Surrogate-model predictions

Calculations on a Na_Si-Cuᵢ pair in quartz (silica) (space group P3₂21) with ML-HSE06 hybrid DFT (remark: shallow levels aren't counted) yield an acceptor level (0/1−) above Ev of 2.73 eV.